# A fitted model's guesses

crystal, space group, method, slope of ln(magnetic moment) vs. ln(volume)
Al5Cr, Cmmm, ML-DFT (r2SCAN), 1.32
Mn₄Co₁₅Si₄P₁₂Ru₅, "P6/mmm, no. 191", ML-DFT (r2SCAN), 0.86
Mn₄GeSe₈, "R3̄m, no. 166", ML-DFT (r2SCAN), 0.44
OGaNi, "I4mm, no. 107", ML-DFT (r2SCAN), 1.31
ScCoO₃, "R3, no. 146", ML-r2SCAN+U, 0.52
Mn₃Pd₂Ru(PO₄)₆, "P1, no. 1", ML-r2SCAN+U, 0.20
Mg₂₄Ni₇FeO₃₂, "Pm3̄m, no. 221", ML-r2SCAN+U, 0.06
Co₃SnGe₂, "P6/mmm, no. 191", ML-DFT (r2SCAN), 6.20